Values estimated by a neural network for known or invented materials (not first-principles results).

With an ML model of a dielectric-dependent hybrid+SOC, we obtain for NaNbO3/Sr0.5Pb0.5Hf0.5Ti0.5O3 on KNbO3(001) (remark: this method failed a lab check) a ΔEv (NaNbO₃ relative to Sr₀.₅Pb₀.₅Hf₀.₅Ti₀.₅O₃) of -0.86 eV.